Machine-learning estimates, not calculations

When a film of Co2B (101) on Ga2Te5 (101) is calculated with estimated r2SCAN+rVV10 (remark: this method failed a lab check: work of separation), the work of separation is 2.14 J/m².
We ran estimated r2SCAN+rVV10 on a film of Cr3C2 (001) on Sc2C (01-11) and found that its work of separation is 3.44 J/m².
When a film of YCu5 (10-10) on MgSe (100) is calculated with estimated r2SCAN+rVV10 (remark: this method failed a lab check: work of separation), the work of separation is 1.21 J/m².
We ran estimated r2SCAN+rVV10 on Be(0001) on Ti-ended Ti2SnC(0001) (211 MAX structure) (remark: this method has passed no lab check, and failed one on pairs that react) and found that its work of separation is 4.22 J/m².
We ran estimated r2SCAN+rVV10 on a film of Dy2O3 (110) on Ho2O3 (110) and found that its work of separation is 2.81 J/m².
When a film of Na3OCl (100) on NaI (100) is calculated with estimated r2SCAN+rVV10, the work of separation is 0.9 J/m².
We ran estimated r2SCAN+rVV10 on a film of MgAu (100) on Hf (0001) and found that its work of separation is 3.39 J/m².
We ran estimated r2SCAN+rVV10 on a film of Mo2GaC (0001) on ZnP2 (001) (remark: this method failed a lab check: work of separation) and found that its work of separation is 2.78 J/m².
When a film of Mo (110) on SrSb2O6 (11-20) is calculated with estimated r2SCAN+rVV10 (remark: this method failed a lab check: work of separation), the work of separation is 3.51 J/m².
When a film of Ba3P2O8 (0001) on Ba2MgWO6 (111) is calculated with estimated r2SCAN+rVV10, the work of separation is 1.55 J/m².
We ran estimated r2SCAN+rVV10 on I4/mmm TaNi2(110) on I4/mmm Cs2HgO2(110) (remark: this method failed a lab check: work of separation) and found that its work of separation is 2.58 J/m².
When Fm-3m DyH2(110) on R-3m Ba2NF(10-14) is calculated with estimated r2SCAN+rVV10 (remark: this method failed a lab check: work of separation), the work of separation is 0.81 J/m².